Machine-learning estimates, not calculations

When a nearest-neighbor pair of a copper interstitial and iron on the zirconium site in HfZrO4 in Pc (an ordered alloy) is calculated with ML-HSE06, the binding energy in the neutral charge state is 4.57 eV. We ran estimated HSE06 on Bi at a Si site paired with a Li_Si substitution in 4H-SiC in P63mc and found that its binding energy in the neutral charge state is 2.77 eV. We ran ML-estimated HSE06 on a complex of S occupying one O site and substitutional S on the O site at nearest-neighbour separation in rutile GeO2 and found that its pair binding energy (S_O(+2) + S_O(+2) → S_O–S_O(+4)) is 0.89 eV. We ran ML-predicted HSE06 on Ca on Al's site next to a vacancy of Al in zinc-blende AlAs in F-43m and found that its pair binding energy for a Fermi level at mid-gap is 0.24 eV. We ran ML-predicted r2SCAN on platinum migration by the interstitial mechanism in MgO in Fm-3m (rock-salt, charge +2) and found that its migration barrier is 1.21 eV. When the nearest-neighbour pair of Sc at a site normally held by Ga and Sr substituting for Ga in zinc-blende GaAs is calculated with ML-HSE06, the fixed-charge binding energy for Sc_Ga(0) + Sr_Ga(0) → Sc_Ga–Sr_Ga(0) is 0.05 eV. We ran estimated HSE06 on a complex of Pt occupying one C site and a single Mg atom replacing C at nearest-neighbour separation in diamond and found that its binding energy (attraction positive) for Mg_C(-2) + Pt_C(0) → Mg_C–Pt_C(-2) is 2.96 eV. When O on N's site next to interstitial Ga in wurtzite GaN is calculated with ML-HSE06, the binding energy at E_F = the valence band's top is -1.9 eV. We ran surrogate HSE06 on a complex of Sn substituting for Si and Ta in place of one Si atom in orthorhombic Si2N2O (remark: shallow levels aren't counted) and found that its position of the -1/-2 level above the VBM is 5.58 eV. When interstitial Li with charge +1 in ZnS (zinc-blende) is calculated with ML-predicted r2SCAN, the activation energy for migration is 0.58 eV. When a vacancy of O next to interstitial Co in wurtzite ZnO is calculated with ML-HSE06, the reaction energy gain for v_O(+1) + Co_i(+1) → v_O–Co_i(+2) is 0.26 eV. When boron replacing a tin atom paired with substitutional calcium on the tin sublattice in rutile SnO2 is calculated with ML-predicted HSE06 (remark: shallow levels aren't counted), the -2/-3 transition level relative to the CBM (downward) is 0.67 eV. When N_i in charge state +3 in Y2O3 (bixbyite) is calculated with ML-HSE06, the kinetic barrier to long-range diffusion is 1.17 eV. When vacancy-assisted Mg on C sites (with V_C) in TiC (rock-salt) is calculated with ML-estimated r2SCAN, the rate-limiting migration barrier is 4.49 eV. When the nearest-neighbour pair of the Se-on-As substitution and In at a site normally held by Ga in CuAu-type InGaAs2 (an ordered alloy) is calculated with ML-estimated HSE06, the binding energy at E_F = the conduction band's bottom is 0.09 eV. We ran surrogate HSE06 on substitutional copper on the hafnium sublattice paired with a nickel interstitial in monoclinic HfO2 and found that its binding energy (positive if they attract) (Cu_Hf(-2) + Ni_i(+2) → Cu_Hf–Ni_i(0)) is 2.27 eV. When a complex of a carbon atom occupying a tin site and yttrium in place of one tin atom in alpha-SnO in P4/nmm is calculated with ML-predicted HSE06, the complex binding energy for total charge +1 is 0.55 eV. When manganese in place of one lanthanum atom beside carbon replacing an oxygen atom in hexagonal La2O3 is calculated with ML-HSE06, the pair binding energy (C_O(+3) + Mn_La(-1) → C_O–Mn_La(+2)) is 2.68 eV. We ran estimated HSE06 on the nearest-neighbour configuration of a single Zr atom replacing Si and one Ag atom in place of a host Si atom in beta-Si3N4 (remark: shallow levels aren't counted) and found that its -1/-2 level below the conduction band minimum is 3.56 eV. When As replacing an O atom paired with interstitial K in corundum (Al2O3) is calculated with ML-HSE06 (remark: shallow levels aren't counted), the thermodynamic charge transition level (+4/+3) from the valence band is 1.13 eV. When a single Sr atom replacing Ga and substitutional Li on the In site side by side in InGaZnO4 in P2/m (an ordered alloy) is calculated with ML-HSE06 (remark: shallow levels aren't counted), the transition level for -2/-3 relative to the VBM is 1.84 eV. We ran estimated HSE06 on substitutional silicon on the beryllium sublattice next to a missing beryllium atom in wurtzite BeO in P63mc and found that its binding energy, neutral complex from neutral partners is 11.48 eV. We ran surrogate HSE06 on one As atom in place of a host B atom adjacent to the K_i defect in cubic BAs in F-43m and found that its pair binding energy at total charge +3 is -0.94 eV. We ran surrogate HSE06 on a vacancy of Cd next to interstitial Co in sphalerite-type CdTe (remark: shallow levels aren't counted) and found that its ε(0/-1) − E_V is 0.72 eV.